compound & space group & system & theory & isotopically pure κ$_{ph}$ [W/m-K] \\
\hline
In6GeRu3O17 & Pmm2 & at 300 K & ML-r2SCAN & 7 \\